ML estimates for real and hypothetical materials (not simulated directly)

When Ca4TiSn3Pt4O20 (space group P-1) is calculated with ML-PBE0, the static dielectric constant ε0 is 11.9. When the dilute limit of Ru doping in W is calculated with ML-DFT (r2SCAN), the impurity solution energy relative to its pure element is 0.86 eV. When melt-quenched amorphous Si-B-Zr-O-N (cation ratio Si:B:Zr = 76:14:10, N/(N+O) = 0.1) is calculated with ML-r2SCAN with HSE06's shift (remark: a learned potential made the glass; this method failed a lab check), the estimated optical band gap (Tauc) is 5.33 eV. We ran ML-r2SCAN+rVV10 on melt-quenched amorphous Sb–Te–Se (31 at.% Sb, 54 at.% Te and 15 at.% Se) (remark: a learned potential made the glass) and found that its per-atom formation energy is -0.02 eV per atom.